| Crystal | Space group | Theory | Remark | Result |
|---|---|---|---|---|
| ScRh2IrB (scandium rhodium iridium boride) | P4/mmm, #123 | ML-DFT-r2SCAN | - | Poisson ratio 0.292 |
| TiZr2N4 (titanium zirconium nitride) | Cmcm, #63 | ML-r²SCAN shifted to the HSE06 gap | - | static electronic birefringence 0.268 |
| Sc-Pt compound Sc4Pt5 | P4/m, #83 | ML-DFT-r2SCAN | - | imaginary dielectric function ε2 (interband only) at 1 eV 39.2 |
| Fm-3m CoSi2(111) on I-42d CuPN2(101) | - | ML-r²SCAN+rVV10 with HSE06 band edges | this method failed a lab check | hole injection barrier 1.40 eV |